Surrogate-model predictions

ML-predicted HSE06 gives an interstitial Li atom and the C-on-O substitution side by side in α-quartz GeO2 in P3121 (remark: shallow levels aren't counted) a transition level above valence band (+1/0) of 3.14 eV.
estimated HSE06 gives the Cu_i-Na_i complex in diamond cubic Si in Fd-3m an energy released by the reaction Cu_i(0) + Na_i(+1) → Cu_i–Na_i(+1) of 0.18 eV.
estimated HSE06 gives Cl on C's site next to Pd on C's site in 4H-SiC a binding energy of the pair in charge state 0 of 1.66 eV.
ML-estimated HSE06 gives the nearest-neighbour configuration of the Hf interstitial and interstitial Be in o-HfO2 in Pca21 a pair binding energy (Be_i(+2) + Hf_i(+2) → Be_i–Hf_i(+4)) of -0.23 eV.
ML-predicted HSE06 gives the nearest-neighbour configuration of the Cr_i defect and interstitial Li in zinc-blende InP in F-43m a E_B (neutral) of 0.26 eV.
ML-predicted HSE06 predicts that As on Al's site next to a vacancy of Al in wurtzite AlN has a reaction energy gain for As_Al(+2) + v_Al(-1) → As_Al–v_Al(+1) of 1.92 eV.
ML-predicted HSE06 predicts that the 1NN complex of the Si-on-Al substitution with Si occupying one Al site in θ-Al2O3 has a binding energy in the neutral charge state of 1.06 eV.
ML-estimated HSE06 predicts that the Hf_Si-S_O pair in orthorhombic Si2N2O (remark: shallow levels aren't counted) has a 0/-1 thermodynamic level (from VBM) of 5.52 eV.
ML-predicted HSE06 predicts that the Zn-on-Mg substitution adjacent to Mg substituting for O in periclase (MgO) (remark: shallow levels aren't counted) has a +2/0 ionization level above the VBM of 3.9 eV.
ML-HSE06 gives a complex of an antimony atom occupying a tin site and a missing tin atom in litharge-type SnO a complex binding energy with E_F at mid-gap of 0.59 eV.
ML-predicted HSE06 predicts that a scandium atom occupying a molybdenum site next to selenium substituting for sulfur in molybdenite (MoS2) in P63/mmc has a complex binding energy, Sc_Mo(-2) + Se_S(0) → Sc_Mo–Se_S(-2) of -0.02 eV.
surrogate HSE06 gives one F atom in place of a host As atom immediately neighbouring Si substituting for Ga in zinc-blende GaAs in F-43m (remark: shallow levels aren't counted) a -1/-3 level, VBM-referenced of 1.34 eV.
surrogate HSE06 predicts that a nearest-neighbor pair of interstitial Cl and Zn substituting for Zr in monoclinic ZrO2 (remark: shallow levels aren't counted) has a -2/-3 thermodynamic level (from VBM) of 4.11 eV.
estimated HSE06 gives a nearest-neighbor pair of P substituting for Al and Hf in place of one Al atom in rhombohedral LaAlO3 in R-3c (remark: shallow levels aren't counted) a ε(0/-1) above the valence band maximum of 5.31 eV.
ML-predicted HSE06 predicts that a nearest-neighbor pair of a Li interstitial and an extra, interstitial Li atom in α-quartz SiO2 in P3221 (remark: shallow levels aren't counted) has a +2/0 thermodynamic level (from VBM) of 4.97 eV.
ML-estimated r2SCAN predicts that O_Te bound to a nearest-neighbour Te vacancy with charge 0 in ZnTe (zinc-blende) has a long-range migration barrier of 2 eV.